# A fitted model's guesses (not simulated directly)

At the ML-r²SCAN+rVV10 level, SrAc2Te4 in Imma shows a hole effective mass m_p* of 0.91 m₀.

According to ML-r²SCAN, BaPb/a-Al2O3 (remark: a learned potential made the glass; this method failed a lab check) has a gate electrode EWF of 3.28 eV.

At the ML-r²SCAN+U level, the (001) surface of Sr2MnO4 in I41/acd (from the bulk band edges) shows an E_vac − E_VBM of 3.84 eV.

At the ML-r²SCAN+rVV10 level, the (010) face of UNCl in C2/m shows a work function Φ of 4.00 eV.

According to ML-HSE, Rb4NaZn3F12 in Im-3m has a predicted bandgap energy of 0.00 eV.

According to ML-r²SCAN, NdHO in P4/nmm has an electron band mass of 0.57 m₀.

According to ML-r²SCAN, the (10-1) face of CsZr2Ge3TaO13 in P-1 has a surface energy σ of 0.83 J m⁻².

At the ML-r²SCAN+U and HSE06 level, Ca4ZnCoSi4O14 in P-4 shows a static k value of 11.0.

At the ML model of a dielectric-dependent hybrid with spin–orbit coupling level, the interface of β-Ga1.25Al0.75O3 with β-AlGaO3, coherently strained to (−201)-oriented β-Al0.5Ga1.5O3 (remark: this method failed a lab check) shows a conduction band offset E_c(second layer) − E_c(first layer) of 0.26 eV.

According to ML-r²SCAN+rVV10, without spin-orbit coupling, over all directions, AgAlW2O8 in P2/c has an electron band mass of 3.5 m₀.

According to ML-r²SCAN+rVV10 with HSE06 band edges, a V3B4(001) contact to GeF2(011) (remark: this method failed a lab check) has an n-type SBH of 2.32 eV.

According to ML-r²SCAN, Zr3Cu4Si2 in contact with AlSb(001) has an interfacial energy γ of 0.75 J m⁻².